Estimates, from a fitted model

Columns: ML-estimated linear thermal expansion coefficient [10⁻⁶/K]; ML-estimated atomic volume [Å^3]
AlFe$_{3}$O$_{6}$ (space group R$\bar{3}$, #148) | 9.1 9.9
Co$_{2}$CO$_{4}$ (space group Fd$\bar{3}$m, #227) | 12.2 10.0
InO$_{4}$Sb (space group P2$_{1}$/c, #14) | 4.5 11.9
MgGe$_{3}$Sb$_{4}$Se$_{13}$ | 14.1 27
iron monochloride | 21.2 19.2
Hf$_{3.4}$Ti$_{0.6}$NbN$_{4.7}$ (space group Fm$\bar{3}$m, #225) | 7.7 11.3
LaCr0.9Mg0.1O3 (space group Pnma) | 8.9 11.7
Ba$_{0.51}$Sr$_{0.49}$MoO$_{4}$ (space group I4$_{1}$/a, #88) | 12.2 15.5
YbCoCuRe | 10.4 15.7
Pr$_{3}$Sc$_{2}$Al$_{3}$O$_{12}$ | 8.2 12.2
Sn$_{2}$Ge | 6.3 30
Lu2Si2Se7 | 9.3 26
Na$_{0.99}$Li$_{0.01}$Cl | 40.6 22
Nd0.1Ce3.9Ag2O9 | 9.1 14.6
Zn$_{0.8}$Cd$_{0.2}$WO$_{4}$ | 8.2 11.5
KCr$_{2}$Si$_{3}$Bi$_{3}$O$_{17}$ | 9.5 14.3